Estimated by a model fitted to DFT

Q: What does ML-predicted DFT-HSE06 give for Cuᵢ-Cd_Hf in baddeleyite-type hafnium oxide?
A: The binding energy (positive if they attract) (Cd_Hf(-2) + Cu_i(+1) → Cd_Hf–Cu_i(-1)) is 0.96 eV.

Q: What does ML-estimated DFT-HSE06 give for P_Si-N_Si in 4H-silicon carbide?
A: The binding energy (positive if they attract) (N_Si(-1) + P_Si(+1) → N_Si–P_Si(0)) is 0.99 eV.

Q: What does ML-estimated DFT-HSE06 give for C on N's site next to Mo on Ga's site in wurtzite GaN in P63mc?
A: The binding energy (positive if they attract) (between neutral defects) is 2.73 eV.